Machine-learning estimates for materials that may not exist:

compound & space group & theory & remark & result \\
\hline
triclinic HfZrO₄(001) [baddeleyite (001)] with a RuAl(110) overlayer, coincidence cell 2 & - & ML-r2SCAN+rVV10 with HSE06 band edges & this method failed a lab check & Schottky barrier to the conduction band 1.64 eV \\
In₀.₃₁₂₅Ga₀.₆₈₇₅As₀.₇₅Sb₀.₂₅/MgSe heterojunction, (001) orientation, at the in-plane lattice constant of InP & - & ML-HSE06 with spin–orbit coupling & this method failed a lab check & VBO (In₀.₃₁₂₅Ga₀.₆₈₇₅As₀.₇₅Sb₀.₂₅ − MgSe) 2.12 eV \\
Ba₇CoV₆O₂₁Cl₄ & Cmcm & ML-r2SCAN+U & - & valence-band hole effective mass 14.8 m_e \\
(100) VRu₂Rh₈ surface & C2/m & ML-DFT (r2SCAN) & - & E_vac − E_F 4.60 eV \\